Neural-network predictions for possibly hypothetical materials (not calculations).

[ML-r2SCAN+rVV10] C₂₀H₁₈CdN₈O₁₀ (P1̄, no. 2): hole effective mass = 13.3 m0
[ML-r2SCAN+rVV10] Sn3P4 (P-43m): hole effective mass = 0.51 m0